Estimates, from a fitted model

Ca3MnBi5 (P63/mcm, #193) datasheet
ML-estimated lattice constant a (typ.): 8.9 ångströms